# ML estimates (not first-principles results)

formula & functional & remark & work of separation [J/m²] \\
\hline
stack of two Mg3Ge2O5(OH)4 monolayers & ML-r2SCAN+rVV10 & this method failed a lab check & 0.348 \\